Estimates for ideal, clean interfaces

1. cubic HfRu(100)/rhombohedral AgScO2(0001): estimated r2SCAN+rVV10 (remark: this method failed a lab check: work of separation) work of separation 3.2 J/m²
2. Pmmn Ag3Sn(100) on Fddd RuGa2(111): estimated r2SCAN+rVV10 (remark: this method failed a lab check: work of separation) work of separation 1.8 J/m²
3. Pb(111) on a Ti5Si3(10−10) substrate: estimated r2SCAN+rVV10 (remark: this method has passed no lab check, and failed one on pairs that react) work of separation 1.6 J/m²
4. cubic TaC(100)/orthorhombic SrNbO3(100): estimated r2SCAN+rVV10 work of separation 2.3 J/m²
5. Fm-3m CoSi2(110) on Pnma GaO2H(100): estimated r2SCAN+rVV10 (remark: this method failed a lab check: work of separation) work of separation 0.7 J/m²
6. I4/mcm Zr2Ni(110) on P63/mmc Mg(0001): estimated r2SCAN+rVV10 work of separation 2.2 J/m²
7. cubic CoAl(111)/TiSi2(010) (Cmcm): estimated r2SCAN+rVV10 work of separation 4.9 J/m²
8. Ir(001) on an Al-terminated Ti2AlN(0001) substrate: estimated r2SCAN+rVV10 (remark: this method has passed no lab check, and failed one on pairs that react) work of separation 5.7 J/m²
9. orthorhombic Ru5Si3(110)/cubic ScF3(110): estimated r2SCAN+rVV10 (remark: this method failed a lab check: work of separation) work of separation 0.7 J/m²
10. Pnma MoGe2(001) on C2/c ZnSiO3(110): estimated r2SCAN+rVV10 (remark: this method failed a lab check: work of separation) work of separation 1.4 J/m²
11. Zr(0001) on a B-terminated ZrB2(0001) substrate: estimated r2SCAN+rVV10 (remark: this method has passed no lab check, and failed one on pairs that react) work of separation 8 J/m²
12. rhombohedral CaCO3(0001)/orthorhombic Al4CO4(110): estimated r2SCAN+rVV10 work of separation 1.6 J/m²
13. Pm-3n Nb3Pt(100) on Pm-3m Cu3Au(100): estimated r2SCAN+rVV10 work of separation 4.2 J/m²
14. hexagonal Hf2S(10-10)/tetragonal Sn(101): estimated r2SCAN+rVV10 work of separation 1.9 J/m²
15. Sc(0001) on an AlF3(10−10) substrate: estimated r2SCAN+rVV10 (remark: this method failed a lab check: a work of adhesion's change between two substrates) work of separation 1.9 J/m²
16. bcc Cs(110)/cubic HfW2(110): estimated r2SCAN+rVV10 work of separation 1 J/m²
17. tetragonal Hf3Te2(001)/tetragonal TiH2(101): estimated r2SCAN+rVV10 work of separation 0.5 J/m²
18. rock-salt InTe(100)/anti-Ruddlesden–Popper Ca4Bi2O(001): estimated r2SCAN+rVV10 (remark: this method failed a lab check: work of separation) work of separation 0.5 J/m²
19. Rh(001) on an α-silicon nitride-type Si3N4(0001) substrate: estimated r2SCAN+rVV10 (remark: this method failed its lab check) work of separation 2.6 J/m²
20. fcc Al(100)/antiperovskite Ti3AlN(110): estimated r2SCAN+rVV10 work of separation 3.7 J/m²
21. hexagonal NiSb(0001)/cubic ZnS(111)B: estimated r2SCAN+rVV10 (remark: this method failed a lab check: work of separation) work of separation 2.4 J/m²
22. Pa-3 PdSb2(100) on Fm-3m TiN(100): estimated r2SCAN+rVV10 work of separation 1 J/m²
23. Imm2 Cu2SnTe3(010) on Fm-3m Rb2PbCl6(110): estimated r2SCAN+rVV10 (remark: this method failed a lab check: work of separation) work of separation 0.5 J/m²
24. Pm-3m Cu3Au(100) on P63/mmc Hf(0001): estimated r2SCAN+rVV10 work of separation 4.2 J/m²